Formula  Method  Remark  Interlayer separation energy [J/m2]
bilayer SnFe2S4  ML-r2SCAN+rVV10  this method failed a lab check  0.360
two-layer Al3Te4  ML-r2SCAN+rVV10  this method failed a lab check  0.241
two-layer NbTe2  ML-r2SCAN+rVV10  this method failed a lab check  0.452
two-layer ThNBr  ML-r2SCAN+rVV10  this method failed a lab check  0.368
two-layer VSiTe3  ML-r2SCAN+rVV10  this method failed a lab check  0.290
bilayer HGe  ML-r2SCAN+rVV10  this method failed a lab check  0.237
two-layer CrNbSe4  ML-r2SCAN+rVV10  this method failed a lab check  0.347
two-layer FeAsS4  ML-r2SCAN+rVV10  this method failed a lab check  0.254
two-layer MoNCl3  ML-r2SCAN+rVV10  this method failed a lab check  0.161
two-layer Cu2WO4  ML-r2SCAN+rVV10  this method failed a lab check  0.401
bilayer Sr2CoO3I  ML-r2SCAN+rVV10  this method failed a lab check  0.300
two-layer NaInI4O12  ML-r2SCAN+rVV10  this method failed a lab check  0.756
two-layer MgTl2Se4  ML-r2SCAN+rVV10  this method failed a lab check  0.275
two-layer SrAsSe3  ML-r2SCAN+rVV10  this method failed a lab check  0.272
two-layer GeAs2S6  ML-r2SCAN+rVV10  this method failed a lab check  0.262
two-layer TiGeSe  ML-r2SCAN+rVV10  this method failed a lab check  0.465